Rough figures, taken from calculations and perturbed at random

Compound & Space group & System & Functional & Remark & Result \\
\hline
zirconium(IV) silicate (ZrSiO$_4$) & I4$_1$/amd, #141 & complex of P on the Si site and interstitial H & approximate HSE06 hybrid DFT & - & transition level (−2/0) above E$_v$ 5.81 eV \\
wurtzite gallium mononitride & P6$_3$mc, #186 & complex of Al on the Ga site and F on the N site & approximate HSE06 hybrid DFT & - & binding energy of the complex (energy cost of separating the pair) for neutral pair from neutral constituents 0.69 eV \\
alpha-aluminum(III) oxide & R-3c, #167 & complex of Si on the Al site and Zn on the Al site & approximate HSE06 hybrid DFT & - & donor level (0/+1) above E$_v$ 0.72 eV \\
anatase (titanium(IV) oxide) & - & complex of Mg on the Ti site and Mg on the Ti site & approximate HSE06 hybrid DFT & the host may rearrange around Mg_Ti–Mg_Ti(-1) & binding energy of the complex (energy cost of separating the pair) for $\mathrm{Mg_{Ti}}^{-1}$ + $\mathrm{Mg_{Ti}}^{0}$ -> ($\mathrm{Mg_{Ti}}$–$\mathrm{Mg_{Ti}}$)$^{-1}$ 1.13 eV \\
3C-carborundum & - & He hopping between interstitial positions, q=0 & approximate r2SCAN meta-GGA & - & 3D migration energy barrier E$_m$ 1.84 eV \\
zinc-blende aluminium arsenide & F-43m, #216 & complex of C on the As site and an Al monovacancy & approximate HSE06 hybrid DFT & C_As–v_Al can rearrange into a lower defect; v_Al can rearrange into a lower defect & binding energy of the complex (energy cost of separating the pair) for $\mathrm{C_{As}}^{-1}$ + $\mathrm{V_{Al}}^{-2}$ -> ($\mathrm{C_{As}}$–$\mathrm{V_{Al}}$)$^{-3}$ -0.83 eV \\
GaAs & F-43m & Fe migration by the interstitial mechanism, zinc-blende, charge +1, unpaired electrons: 3 & approximate r2SCAN meta-GGA & The search reached its limit of time before it had tried every likely hop, so a lower path is likelier than usual & 3D migration energy barrier E$_m$ 0.6 eV \\
diamond cubic Si & Fd-3m & Au on Si's site next to P on Si's site & approximate HSE06 hybrid DFT & - & binding energy of the complex (energy cost of separating the pair) for neutral pair from neutral constituents 1.38 eV \\
wurtzite aluminium nitride & P6$_3$mc, #186 & complex of Ca on the Al site and O on the N site & approximate HSE06 hybrid DFT & - & binding energy of the complex (energy cost of separating the pair) for neutral pair from neutral constituents 5.54 eV \\
SnO & P4/nmm & Ag migration by the interstitial mechanism, tetragonal, charge +1 & approximate HSE06 hybrid DFT & - & ΔE$_m$ for migration in the (0 0 1) plane 0.43 eV \\
α-quartz silicon(IV) oxide & - & complex of Zr on the Si site and a Si monovacancy & approximate HSE06 hybrid DFT & a lower state of Zr_Si–v_Si(+1) may be missing; Zr_Si–v_Si can rearrange into a lower defect & binding energy of the complex (energy cost of separating the pair) for $\mathrm{Zr_{Si}}^{0}$ + $\mathrm{V_{Si}}^{0}$ + h⁺ -> ($\mathrm{Zr_{Si}}$–$\mathrm{V_{Si}}$)$^{+1}$ 3.21 eV \\
hafnium zirconate (HfZrO$_4$) & Pc, #7 & complex of Al on the Zr site and C on the O site, an ordered alloy & approximate HSE06 hybrid DFT & - & transition level (−3/0) above E$_v$ 4.04 eV \\
cubic diamond (carbon) & - & complex of N at a substitutional site and N at a substitutional site & approximate HSE06 hybrid DFT & - & binding energy of the complex (energy cost of separating the pair) for neutral pair from neutral constituents 4.16 eV \\
zircon-type hafnium(IV) silicate & - & complex of a Si antisite on the Hf site and Y on the Hf site & approximate HSE06 hybrid DFT & - & double acceptor level (−2/−1) above E$_v$ 5.51 eV \\
wurtzite zinc monoxide & - & B hopping between interstitial positions, q=+3 & approximate r2SCAN meta-GGA & - & ΔE$_m$ for migration in the (0 0 1) plane 1.28 eV \\
2H-moly disulfide & P6$_3$/mmc, #194 & Mo monovacancy & approximate HSE06 hybrid DFT & - & double acceptor level (−2/−1) above E$_v$ 0.86 eV \\
disilicon dinitride oxide (Si$_2$N$_2$O) & Cmc2$_1$, #36 & complex of F on the O site and a N antisite on the O site & approximate HSE06 hybrid DFT & F_O–N_O(-2) has rearranged away from the named sites & transition level (−2/0) above E$_v$ 5.05 eV \\
zinc-blende SiGe & F-43m & B on Ge's site next to a vacancy of Si, an ordered alloy & approximate HSE06 hybrid DFT & - & binding energy of the complex (energy cost of separating the pair) for $\mathrm{B_{Ge}}^{-1}$ + $\mathrm{V_{Si}}^{-1}$ -> ($\mathrm{B_{Ge}}$–$\mathrm{V_{Si}}$)$^{-2}$ -1 eV \\
beta-trisilicon tetranitride & - & complex of C on the Si site and a Si monovacancy & approximate HSE06 hybrid DFT & some electrons of C_Si–v_Si(-6) may be the host's own; C_Si–v_Si(-6) may not be converged; C_Si–v_Si can rearrange into a lower defect; v_Si(-4) may not be converged; v_Si can rearrange into a lower defect & binding energy of the complex (energy cost of separating the pair) for $\mathrm{C_{Si}}^{-2}$ + $\mathrm{V_{Si}}^{-4}$ -> ($\mathrm{C_{Si}}$–$\mathrm{V_{Si}}$)$^{-6}$ -1.39 eV \\
antiferrodistortive strontium titanium trioxide & - & complex of Mg on the Ti site and Mg on the Ti site & approximate HSE06 hybrid DFT & sensitive to the host's soft mode; the perfect host can distort, which the reference lacks & binding energy of the complex (energy cost of separating the pair) for Fermi energy at the conduction band edge -0.25 eV \\
gallium(III) antimonide-I & - & complex of Be on the Ga site and Zn on the Ga site & approximate HSE06 hybrid DFT & - & binding energy of the complex (energy cost of separating the pair) for neutral pair from neutral constituents -0.33 eV \\
monoclinic gallium sesquioxide & - & complex of N on the O site and a Ga monovacancy & approximate HSE06 hybrid DFT & N_O–v_Ga can rearrange into a lower defect; v_Ga(+1) can rearrange into a lower defect; the host may rearrange around v_Ga(+1); v_Ga can rearrange into a lower defect & binding energy of the complex (energy cost of separating the pair) for $\mathrm{N_{O}}^{+2}$ + $\mathrm{V_{Ga}}^{+1}$ -> ($\mathrm{N_{O}}$–$\mathrm{V_{Ga}}$)$^{+3}$ 6.23 eV \\
c-diindium trioxide & - & complex of N on the O site and Zr on the In site & approximate HSE06 hybrid DFT & - & binding energy of the complex (energy cost of separating the pair) for $\mathrm{N_{O}}^{+1}$ + $\mathrm{Zr_{In}}^{+1}$ -> ($\mathrm{N_{O}}$–$\mathrm{Zr_{In}}$)$^{+2}$ 0.41 eV \\
α-quartz germanium(IV) oxide & - & complex of Al on the Ge site and F on the O site & approximate HSE06 hybrid DFT & - & binding energy of the complex (energy cost of separating the pair) for $\mathrm{Al_{Ge}}^{-1}$ + $\mathrm{F_{O}}^{+1}$ -> ($\mathrm{Al_{Ge}}$–$\mathrm{F_{O}}$)$^{0}$ 1.76 eV \\
monoclinic zirconium(IV) oxide & - & complex of La on the Zr site and interstitial H & approximate HSE06 hybrid DFT & - & binding energy of the complex (energy cost of separating the pair) for $\mathrm{La_{Zr}}^{-1}$ + $\mathrm{H_{i}}^{-1}$ -> ($\mathrm{La_{Zr}}$–$\mathrm{H_{i}}$)$^{-2}$ 0.72 eV \\
monoclinic hafnium(IV) oxide & - & Mn hopping between interstitial positions, q=+2, unpaired electrons: 3 & approximate r2SCAN meta-GGA & If the spin changes on the way, to 5 unpaired electrons, the barrier in r2SCAN could be as low as 2.97 eV; If the spin changes on the way, to 5 unpaired electrons, the barrier in HSE06 could be as low as 2.69 eV & ΔE$_m$ ([1 0 1] direction) 3.34 eV \\
zinc-blende ZnTe & - & complex of P on the Te site and a Zn monovacancy & approximate HSE06 hybrid DFT & P_Te–v_Zn can rearrange into a lower defect & binding energy of the complex (energy cost of separating the pair) for $\mathrm{P_{Te}}^{-1}$ + $\mathrm{V_{Zn}}^{-1}$ -> ($\mathrm{P_{Te}}$–$\mathrm{V_{Zn}}$)$^{-2}$ -0.09 eV \\
A-type lanthanum sesquioxide & - & complex of Si on the La site and an O self-interstitial & approximate HSE06 hybrid DFT & - & triple donor level (+2/+3) above E$_v$ 1.19 eV \\
hexagonal boron nitride & - & complex of Si on the B site and a N monovacancy & approximate HSE06 hybrid DFT & - & double donor level (+1/+2) above E$_v$ 1.01 eV \\
diamond-cubic germanium & - & diffusion of Ge-site C via Ge vacancies, q=0 & approximate r2SCAN meta-GGA & The final single points moved r2SCAN's barrier by -0.16 eV, so it depends on the k-points, or on which electronic state a run finds; At the lowest form or the saddle a carrier is only weakly bound, and spreads over much of the supercell & 3D migration energy barrier E$_m$ 2.07 eV \\
Ru & P63/mmc & Zr migration by the vacancy mechanism, hcp, on Ru's site, paired with a vacancy of Ru & approximate r2SCAN meta-GGA & - & 3D migration energy barrier E$_m$ 2.38 eV \\
ordered zinc-blende GaInAs$_2$ & - & He hopping between interstitial positions, q=0 & approximate r2SCAN meta-GGA & - & ΔE$_m$ for migration in the (0 0 1) plane 0.24 eV \\